The numbers that follow are not calculations or measurements: all are machine-learned estimates of what the specified method would give. Some random noise has been added.

For a system consisting of an interstitial Ta atom at the Si(001) face beneath a layer of Ta (bcc) (remark: an idealized interface), the ML-estimated r2SCAN solute segregation energy (energy with the dopant at its preferred interface site less that with it in the semiconductor) is about -2.84 eV.
The ML-estimated HSE06 functional places the binding energy (neutral pair relative to its separate neutral parts, positive if bound) for the nearest-neighbour configuration of a single H atom replacing Ge and Cu substituting for Si in SiGe, ordered as zinc blende (the real alloy is random) at 1.36 eV.
Entry for As at a site normally held by La in the first coordination shell of Si at a site normally held by O in LaAlO3: ML-estimated HSE06 pair stabilization energy (energy saved by combining two neutral defects into a neutral complex) = 6.10 eV.
ML-estimated r2SCAN | an interface holding 11.3 atoms/nm² of P between Ni(111) and AlN(10-10) (wurtzite structure) (remark: not checked against measurements) | relaxed adhesion energy (work per area to split the interface, minimized over which surface keeps the impurity) | 0.96 J/m2
The predicted pairing energy (isolated neutral defects minus neutral pair, positive if bound) for substitutional Si on the S site adjacent to one Zn atom in place of a host W atom in WS2 (P63/mmc), using ML-estimated HSE06, is 1.40 eV.
Question: For As on the Ge sublattice adjacent to Al at an interstitial site in SiGe, ordered as zinc blende (the real alloy is random), what is the neutral-pair binding energy in ML-estimated HSE06? Answer: -0.1 eV.
Going by ML-estimated HSE06, the binding energy of the added interstitial for one Pd atom in an interstitial position added to a single Se2V defect in germanium (remark: all defects neutral) should be about 2.54 eV.
Checked the ML-estimated HSE06 pair stabilization energy (energy saved by combining two neutral defects into a neutral complex) for a single Na interstitial adjacent to B occupying one Si site in SiGe, ordered as zinc blende (the real alloy is random) and got 1.3 eV.
Note that the ML-estimated r2SCAN work of adhesion (energy per area to part the interface into relaxed surfaces, leaving the impurity where the energy is lower) for the Pd(111)/PdCoO2(01-12) (delafossite structure) stack with an amount of S equivalent to 0.19 ML between the layers (remark: not checked against measurements) is about 1.2 J/m2.
